compound, method, remark, result
Ge-Al-O glass (cation ratio Ge:Al = 72:28), ML-HSE06, a learned potential made the glass, estimated gap with tail states 4.70 eV
Si24.2Sr19O35.2N21.6 glass, ML-r2SCAN, a learned potential made the glass, estimated gap with tail states 2.96 eV
germanium-selenium glass (47 at.% Ge and 53 at.% Se), ML-HSE06, a learned potential made the glass, estimated gap without tail states 1.91 eV
Si-Mg-La-O glass (cation ratio Si:Mg:La = 45:43:12), ML-r2SCAN, a learned potential made the glass, estimated gap with tail states 4.32 eV
Al-Si-Ti-O glass (cation ratio Al:Si:Ti = 46:36:18), ML-HSE06, a learned potential made the glass, estimated gap with tail states 4.45 eV
"germanium-silicon-selenium glass (19 at.% Ge, 9 at.% Si and 72 at.% Se)", ML-r2SCAN+D3, a learned potential made the glass, estimated gap without tail states 1.84 eV
"germanium-antimony-tellurium-sulfur glass (32 at.% Ge, 28 at.% Sb, 13 at.% Te and 27 at.% S)", ML-HSE06, a learned potential made the glass, estimated gap without tail states 1.45 eV
amorphous Si51Al49 oxynitride with 22% N, ML-HSE06, a learned potential made the glass, estimated gap with tail states 4.61 eV
Al-Si-Y-O glass (cation ratio Al:Si:Y = 46:34:20), ML-HSE06, a learned potential made the glass, estimated gap with tail states 5.59 eV
"gallium-arsenic-selenium glass (21 at.% Ga, 12 at.% As and 67 at.% Se)", ML-r2SCAN+D3, a learned potential made the glass, estimated gap without tail states 1.49 eV
"silicon-arsenic-selenium glass (12 at.% Si, 15 at.% As and 73 at.% Se)", ML-HSE06, a learned potential made the glass, estimated gap without tail states 2.41 eV
Si32.8Ta2.9O47.6N16.7 glass, ML-r2SCAN, a learned potential made the glass, estimated gap with tail states 2.67 eV
Sc-Si-O glass (cation ratio Sc:Si = 66:34), ML-r2SCAN, a learned potential made the glass, estimated gap with tail states 4.25 eV
Y-Si-Al-O glass (cation ratio Y:Si:Al = 50:31:19), ML-HSE06, a learned potential made the glass, estimated gap with tail states 5.53 eV
Si26.9Al7.2Ti3.8O42.3N19.9 glass, ML-HSE06, a learned potential made the glass, estimated gap with tail states 3.25 eV
"germanium-silicon-tellurium glass (8 at.% Ge, 32 at.% Si and 60 at.% Te)", ML-HSE06, a learned potential made the glass, estimated gap without tail states 1.70 eV
"aluminum-arsenic-sulfur glass (5 at.% Al, 6 at.% As and 89 at.% S)", ML-HSE06, a learned potential made the glass, estimated gap without tail states 2.98 eV
"germanium-antimony-tellurium glass (7 at.% Ge, 23 at.% Sb and 70 at.% Te)", ML-HSE06, a learned potential made the glass, estimated gap without tail states 1.15 eV
amorphous S46La40Ti14 oxide, ML-r2SCAN, a learned potential made the glass, estimated gap with tail states 3.21 eV
amorphous La50Si34Al16 oxynitride with 23% N, ML-HSE06, a learned potential made the glass, estimated gap with tail states 4.20 eV
amorphous Si50La39Al11 oxynitride with 31% N, ML-r2SCAN, a learned potential made the glass, estimated gap with tail states 3.23 eV
Al-doped SiO2 glass (3 cation % Al), ML-r2SCAN, a learned potential made the glass, estimated gap with tail states 5.24 eV
Al-Ge-O glass (cation ratio Al:Ge = 56:44), ML-r2SCAN, a learned potential made the glass, estimated gap with tail states 3.71 eV
Ti22.8Si7.7La6.2O49.4N13.9 glass, ML-HSE06, a learned potential made the glass, estimated gap with tail states 3.31 eV
SbS9 glass, ML-r2SCAN+D3, a learned potential made the glass, estimated gap without tail states 2.01 eV
Ge-Ta-Al-Ti-O glass (cation ratio Ge:Ta:Al:Ti = 49:22:21:8), ML-HSE06, a learned potential made the glass, estimated gap with tail states 4.68 eV
Si27.1Ta8.1Mg1.5O38.7N24.7 glass, ML-HSE06, a learned potential made the glass, estimated gap with tail states 3.32 eV
Mg20.2Si17.3Sc3.7O55.2N3.5 glass, ML-r2SCAN, a learned potential made the glass, estimated gap with tail states 3.80 eV
Sr25.6Si17.2Mg3.7O33.2N20.3 glass, ML-r2SCAN, a learned potential made the glass, estimated gap with tail states 2.34 eV
Si32.1Ti2.8O56N9.1 glass, ML-HSE06, a learned potential made the glass, estimated gap with tail states 3.66 eV
"aluminum-germanium-selenium glass (9 at.% Al, 28 at.% Ge and 63 at.% Se)", ML-r2SCAN+D3, a learned potential made the glass, estimated gap without tail states 1.72 eV
"arsenic-antimony-tellurium glass (33 at.% As, 10 at.% Sb and 57 at.% Te)", ML-HSE06, a learned potential made the glass, estimated gap without tail states 1.28 eV